Within ML-r2SCAN+rVV10, amorphous Si57Mg26Zr17 oxynitride with 7% N (remark: a learned potential made the glass) is found to have a density ρ of 3.1 g cm⁻³.
(SnO$_2$)$_{0.77}$(MgO)$_{0.23}$ glass was studied in ML-r2SCAN+rVV10 (remark: a learned potential made the glass), where its density ρ equals 6.0 g cm⁻³.
Within ML-r2SCAN+rVV10, amorphous Hf56Ni26Si9Ti9 oxide (remark: a learned potential made the glass) is found to have a density ρ of 7.7 g cm⁻³.
amorphous Ta49Al8Te21S22 was studied in ML-r2SCAN+rVV10 (remark: a learned potential made the glass), where its density ρ equals 10.1 g cm⁻³.
Al$_{0.59}$Si$_{0.41}$O$_{1.057}$N$_{0.432}$ glass was studied in ML-r2SCAN+rVV10 (remark: a learned potential made the glass), where its density ρ equals 2.9 g cm⁻³.
Within ML-r2SCAN+rVV10, (ZnO)$_{0.84}$(SiO$_2$)$_{0.16}$ glass (remark: a learned potential made the glass) is found to have a density ρ of 4.9 g cm⁻³.
Within ML-r2SCAN+rVV10, amorphous Ge20As48Se32 (remark: a learned potential made the glass) is found to have a density ρ of 4.6 g cm⁻³.
Within ML-r2SCAN+rVV10, Zr$_{14}$P$_{16}$Te$_{70}$ glass (remark: a learned potential made the glass) is found to have a density ρ of 5.2 g cm⁻³.
Within ML-r2SCAN+rVV10, non-crystalline boron lanthanum oxynitride (La/(B+La) = 0.22, N/(N+O) = 0.11) (remark: a learned potential made the glass) is found to have a density ρ of 3.5 g cm⁻³.
Within ML-r2SCAN+rVV10, Ge$_6$As$_3$Sb$_5$Se$_{86}$ glass (remark: a learned potential made the glass) is found to have a density ρ of 4.3 g cm⁻³.
Within ML-r2SCAN+rVV10, amorphous Ag77Si23 oxide (remark: a learned potential made the glass) is found to have a density ρ of 6.3 g cm⁻³.
Hf$_{0.56}$Al$_{0.44}$O$_{1.187}$N$_{0.396}$ glass was studied in ML-r2SCAN+rVV10 (remark: a learned potential made the glass), where its density ρ equals 7.4 g cm⁻³.
Within ML-r2SCAN+rVV10, (TiO$_2$)$_{0.821}$(ZrO$_2$)$_{0.126}$(Bi$_2$O$_3$)$_{0.053}$ glass (remark: a learned potential made the glass) is found to have a density ρ of 4.8 g cm⁻³.
Within ML-r2SCAN+rVV10, Ga$_{38}$Ag$_{16}$P$_{17}$Se$_{29}$ glass (remark: a learned potential made the glass) is found to have a density ρ of 5.5 g cm⁻³.
Within ML-r2SCAN+rVV10, Ta$_{0.95}$Si$_{0.05}$O$_{1.289}$N$_{0.79}$ glass (remark: a learned potential made the glass) is found to have a density ρ of 8.4 g cm⁻³.
(GeO$_2$)$_{0.87}$(MgO)$_{0.13}$ glass was studied in ML-r2SCAN+rVV10 (remark: a learned potential made the glass), where its density ρ equals 3.8 g cm⁻³.
amorphous Sb29Te55S16 was studied in ML-r2SCAN+rVV10 (remark: a learned potential made the glass), where its density ρ equals 5.5 g cm⁻³.
Zr$_{59}$B$_8$P$_{33}$ glass was studied in ML-DFT-r2SCAN (remark: a learned potential made the glass), where its density ρ equals 5.8 g cm⁻³.
(Lu$_2$O$_3$)$_{0.575}$(TiO$_2$)$_{0.425}$ glass was studied in ML-r2SCAN+rVV10 (remark: a learned potential made the glass), where its density ρ equals 8.0 g cm⁻³.
(SrO)$_{0.593}$(Li$_2$O)$_{0.163}$(SiO$_2$)$_{0.244}$ glass was studied in ML-r2SCAN+rVV10 (remark: a learned potential made the glass), where its density ρ equals 3.8 g cm⁻³.
Within ML-r2SCAN+rVV10, (In$_2$O$_3$)$_{0.324}$(SnO$_2$)$_{0.561}$(Al$_2$O$_3$)$_{0.115}$ glass (remark: a learned potential made the glass) is found to have a density ρ of 6.3 g cm⁻³.
Within ML-r2SCAN+rVV10, (TiO$_2$)$_{0.684}$(Y$_2$O$_3$)$_{0.316}$ glass (remark: a learned potential made the glass) is found to have a density ρ of 4.6 g cm⁻³.
As$_{33}$Sb$_{35}$Se$_{32}$ glass was studied in ML-r2SCAN+rVV10 (remark: a learned potential made the glass), where its density ρ equals 5.3 g cm⁻³.
amorphous Ba56Si44 oxynitride with 16% N was studied in ML-r2SCAN+rVV10 (remark: a learned potential made the glass), where its density ρ equals 4.6 g cm⁻³.
Within ML-DFT-r2SCAN, Ca$_{75}$Zn$_{17}$Mo$_8$ glass (remark: a learned potential made the glass) is found to have a density ρ of 2.3 g cm⁻³.
Within ML-r2SCAN+rVV10, Ba$_8$In$_7$Sb$_9$Te$_{76}$ glass (remark: a learned potential made the glass) is found to have a density ρ of 5.8 g cm⁻³.
Within ML-r2SCAN+rVV10, In$_{31}$Ge$_{25}$P$_{14}$Se$_{30}$ glass (remark: a learned potential made the glass) is found to have a density ρ of 5.4 g cm⁻³.
(Al$_2$O$_3$)$_{0.82}$(B$_2$O$_3$)$_{0.18}$ glass was studied in ML-r2SCAN+rVV10 (remark: a learned potential made the glass), where its density ρ equals 3.0 g cm⁻³.
Within ML-r2SCAN+rVV10, (TiO$_2$)$_{0.913}$(P$_2$O$_5$)$_{0.087}$ glass (remark: a learned potential made the glass) is found to have a density ρ of 3.6 g cm⁻³.
Within ML-r2SCAN+rVV10, amorphous Ti52Bi37Zr11 oxide (remark: a learned potential made the glass) is found to have a density ρ of 6.2 g cm⁻³.
(SnO$_2$)$_{0.52}$(WO$_3$)$_{0.27}$(GeO$_2$)$_{0.21}$ glass was studied in ML-r2SCAN+rVV10 (remark: a learned potential made the glass), where its density ρ equals 5.9 g cm⁻³.
Sb$_{11}$Te$_{50}$S$_{39}$ glass was studied in ML-r2SCAN+rVV10 (remark: a learned potential made the glass), where its density ρ equals 4.7 g cm⁻³.